Surrogate-model predictions

Fm-3m Co2MnSn(111) on P6_3/mmc AuSn(0001) was studied in estimated r2SCAN+rVV10, where its work of separation W_sep equals 3.49 J/m².
Within estimated r2SCAN+rVV10, Pb(111) on CaMoO4(001) (scheelite structure) (remark: this method failed a lab check: a work of adhesion's change between two substrates) is found to have a work of separation W_sep of 0.34 J/m².
P6/mmm YSi2(10-10) on P6_3/mmc Ti(0001) was studied in estimated r2SCAN+rVV10, where its work of separation W_sep equals 3.84 J/m².
Within estimated r2SCAN+rVV10, F-43m CuBr(100) on P4/nmm ThOTe(001) is found to have a work of separation W_sep of 0.54 J/m².
Within estimated r2SCAN+rVV10, Pm-3m SrTl(110) on Pbca PdS2(001) (remark: this method failed a lab check: work of separation) is found to have a work of separation W_sep of 1.01 J/m².
Within estimated r2SCAN+rVV10, P2_1/c Pd7Se2(001) on Fm-3m AgCl(100) (remark: this method failed a lab check: work of separation) is found to have a work of separation W_sep of 1.14 J/m².
R-3m As(0001) on P-62m Pd2Si(0001) was studied in estimated r2SCAN+rVV10, where its work of separation W_sep equals 1.51 J/m².
Within estimated r2SCAN+rVV10, Cmcm TaB(001) on P4_12_12 SiO2(101) (remark: this method failed a lab check: work of separation) is found to have a work of separation W_sep of 2.71 J/m².
Within estimated r2SCAN+rVV10, I4/mmm HfH2(112) on P6_3/mmc Nb4AlC3(0001) is found to have a work of separation W_sep of 2.91 J/m².
Pm-3m SrTiO3(110) on Cmm2 V2MoO8(010) was studied in estimated r2SCAN+rVV10, where its work of separation W_sep equals 2.04 J/m².
R-3m PtCoO2(0001) on I41md TaAs(001) was studied in estimated r2SCAN+rVV10, where its work of separation W_sep equals 6.95 J/m².
Within estimated r2SCAN+rVV10, Fd-3m SrPd2(111) on I4/mcm Ta5Si3(101) is found to have a work of separation W_sep of 2.8 J/m².
R-3m Bi(01-12) on Pm-3m VTc(100) was studied in estimated r2SCAN+rVV10, where its work of separation W_sep equals 3.05 J/m².
P-3m1 Pd3P2S8(0001) on P-3m1 CaO2H2(0001) was studied in estimated r2SCAN+rVV10, where its work of separation W_sep equals 0.13 J/m².
Within estimated r2SCAN+rVV10, Fm-3m Co2FeAl(100) on Fm-3m HgF2(110) (remark: this method failed a lab check: work of separation) is found to have a work of separation W_sep of 3.7 J/m².
Im-3m Fe(100) on I4_1md NbAs(103) was studied in estimated r2SCAN+rVV10, where its work of separation W_sep equals 3.26 J/m².
P63/mmc Zr(10-11) on P-3m1 Sc2C(0001) was studied in estimated r2SCAN+rVV10, where its work of separation W_sep equals 2.74 J/m².
Within estimated r2SCAN+rVV10, K(110) bonded to SrO(001) (rock salt type) (remark: this method failed a lab check: a work of adhesion's change between two substrates) is found to have a work of separation W_sep of 0.3 J/m².
Pm-3m HfIr3(100) on Pm-3m TbHg(100) was studied in estimated r2SCAN+rVV10, where its work of separation W_sep equals 4.46 J/m².
Within estimated r2SCAN+rVV10, Pnma NiGe(001) on R3m MoS2(0001) (remark: this method failed a lab check: work of separation) is found to have a work of separation W_sep of 0.51 J/m².
Within estimated r2SCAN+rVV10, P6_3/mcm Mn5Ge3(10-10) on Pm-3m SrTl(110) is found to have a work of separation W_sep of 1.66 J/m².
P3_121 GaAsO4(01-12) on Fm-3m KI(100) was studied in estimated r2SCAN+rVV10, where its work of separation W_sep equals 0.36 J/m².
P21/m MoTe2(001) on I4/mcm W5Si3(101) was studied in estimated r2SCAN+rVV10, where its work of separation W_sep equals 1.24 J/m².
Within estimated r2SCAN+rVV10, Pm-3m CoAl(110) on Pm-3n Mo3Ga(110) is found to have a work of separation W_sep of 4.67 J/m².
Within estimated r2SCAN+rVV10, P63/mmc CuS(0001) on Im-3m K(111) is found to have a work of separation W_sep of 1.43 J/m².
Fddd Sc2Se3(001) on Pm-3m Sr3BiN(110) was studied in estimated r2SCAN+rVV10, where its work of separation W_sep equals 1.64 J/m².
Within estimated r2SCAN+rVV10, P63/mmc Be(0001) on Pm-3m HoRh(111) is found to have a work of separation W_sep of 3.21 J/m².
Pnma SrIn2O4(100) on P6_3mc GaN(0001)B was studied in estimated r2SCAN+rVV10, where its work of separation W_sep equals 2.86 J/m².
Within estimated r2SCAN+rVV10, P6_3/mmc C(0001) on Fm-3m Al(100) is found to have a work of separation W_sep of 0.23 J/m².
Within estimated r2SCAN+rVV10, Fm-3m Pb(111) on Fm-3m Pd(110) is found to have a work of separation W_sep of 3.19 J/m².
Within estimated r2SCAN+rVV10, I41/a BaWO4(001) on Fd-3m ZnGa2O4(100) is found to have a work of separation W_sep of 1.63 J/m².
Fm-3m ThSe(100) on Fm-3m SrTe(100) was studied in estimated r2SCAN+rVV10 (remark: this method failed a lab check: work of separation), where its work of separation W_sep equals 0.4 J/m².